# Output of a DFT surrogate for real and hypothetical materials

[an ML model of a dielectric-dependent hybrid + spin-orbit coupling] SrZr0.5Ti0.5O3/Ba0.5Sr0.5HfO3 on SrZr0.5Ti0.5O3(001) (remark: this method failed a lab check): conduction band offset (Ba0.5Sr0.5HfO3 relative to SrZr0.5Ti0.5O3) = 1.16 eV
[an ML model of a dielectric-dependent hybrid + spin-orbit coupling] β-Al0.75In0.25GaO3/β-Al1.25In0.25Ga0.5O3 on β-Ga2O3(010) (remark: this method failed a lab check): conduction band offset (β-Al1.25In0.25Ga0.5O3 relative to β-Al0.75In0.25GaO3) = 0.23 eV
[an ML model of a dielectric-dependent hybrid + spin-orbit coupling] BiAlxSc1−xO3 (x = 0.75)/LaGaO3 heterostructure, coherently strained to (001)-oriented YGaO3 (remark: this method failed a lab check): conduction band offset (LaGaO3 relative to BiAl0.75Sc0.25O3) = 1.71 eV
[an ML model of a dielectric-dependent hybrid + spin-orbit coupling] KNbO3/Ba0.5Pb0.5Hf0.25Ti0.75O3 heterostructure, coherently strained to (001)-oriented SrTiO3 (remark: this method failed a lab check): conduction band offset (Ba0.5Pb0.5Hf0.25Ti0.75O3 relative to KNbO3) = 0.51 eV